Estimated by a model fitted to DFT

Formula	Space group	System	Theory	Remark	Result
anatase (TiO2)	-	complex of Sr on the Ti site and a Ti atom occupying an O site	ML-HSE06	-	binding energy when E_F lies at the conduction band's bottom 0.34 eV
polar orthorhombic HfO2	Pca21	Lu on Hf's site next to interstitial O	surrogate HSE06	-	binding energy (Fermi level at the conduction band's bottom) 0.07 eV
cubic InP	F-43m	extra Cu atom between lattice sites adjacent to B occupying one In site	surrogate HSE06	-	binding energy evaluated at the conduction band's bottom 0.19 eV
diamond-cubic Ge	Fd-3m	single H interstitial with a single Na interstitial as its nearest neighbour	ML-HSE06	-	binding energy associated with H_i(-1) + Na_i(+1) → H_i–Na_i(0) 0.84 eV
GeO2	P3121	vacancy-mediated C diffusion, α-quartz, on O's site, paired with a vacancy of O, charge 0	surrogate HSE06	-	kinetic barrier to long-range diffusion 3.1 eV
α-quartz SiO2	P3221	B on Si's site next to Be on Si's site	ML-HSE06	shallow levels aren't counted	+1/0 level relative to the VBM 0.19 eV
β-Si3N4	-	Ag on the Si sublattice directly beside Ge at a site normally held by Si	ML-HSE06	-	pair binding energy at total charge -3 -0.03 eV
wurtzite GaN	P63mc	Ga_i-H_i pair	estimated HSE06	shallow levels aren't counted	+4/+2 level relative to the VBM 0.91 eV